A fitted model's guesses for known or invented materials

ML-r2SCAN+rVV10 with HSE06 band edges gives pyrite-type RuTe2 (110) covered by hexagonal GaN (11-20) a valence band discontinuity ΔEv (positive if higher in the film) of -0.85 eV. ML-r2SCAN+rVV10 with HSE06 band edges predicts that hexagonal MoTe2 (0001) covered by tetragonal SrHCl (101) has a valence band discontinuity ΔEv (positive if higher in the film) of -1.59 eV.